Q: What does ML-r2SCAN+rVV10 give for the (100) surface of InPS4 (space group P-1) (from the bulk band edges)?
A: The IP is 6.58 eV.

Q: What does ML-r²SCAN give for B2AsP (110) (space group I-42d) (from the bulk band edges)?
A: The IP is 5.34 eV.

Q: What does ML-HSE06 give for Pb2Mn2OSe2F2 (001) (space group I4/mmm) (from the bulk band edges)?
A: The IP is 5.38 eV.

Q: What does ML-r2SCAN+U give for FeV3O11 (10-1) (space group C2/c) (from the bulk band edges)?
A: The IP is 8.23 eV.

Task: estimate the ML-r2SCAN+rVV10 result for Rb5Te2F (110) (space group I4/mcm) (from the bulk band edges).
Answer: IP 2.96 eV

Q: What does ML-r2SCAN+rVV10 give for the (01-111) surface of Ce2TeSe2 (space group R-3m) (from the bulk band edges)?
A: The IP is 4.52 eV.

Q: What does ML-r²SCAN give for Mg2Al4Sn5O18 (111) (space group Cccm) (from the bulk band edges)?
A: The IP is 7.43 eV.

Q: What does ML-HSE06 give for the (11-1) surface of LiP3 (space group P1) (from the bulk band edges)?
A: The IP is 5.04 eV.

Task: estimate the ML-r²SCAN result for SrLuCuSe3 (081) (space group Cmcm) (from the bulk band edges).
Answer: IP 4.56 eV

Task: estimate the ML-HSE06 result for Ba2YAg5S6 (001) (space group C2/m) (from the bulk band edges).
Answer: IP 5.20 eV

Task: estimate the ML-r2SCAN+rVV10 result for the (001) surface of SnSe (space group Pnma) (from the bulk band edges).
Answer: IP 4.73 eV

Task: estimate the ML-r²SCAN result for K2PtC2 (11-20) (space group P-3m1) (from the bulk band edges).
Answer: IP 3.03 eV

Q: What does ML-r2SCAN+rVV10 give for Mg2SnS4 (100) (space group P2/m) (from the bulk band edges)?
A: The IP is 6.54 eV.

Q: What does ML-HSE06 give for Zn3GaN3 (001) (space group P2_1/m) (from the bulk band edges)?
A: The IP is 4.61 eV.

Q: What does ML-HSE06 give for the (01-12) surface of Rb4PdSeBr6F6 (space group R3) (from the bulk band edges)?
A: The IP is 7.00 eV.

Q: What does ML-r2SCAN+rVV10 give for the (22-1) surface of PbSc2Te4 (space group P2/m) (from the bulk band edges)?
A: The IP is 4.96 eV.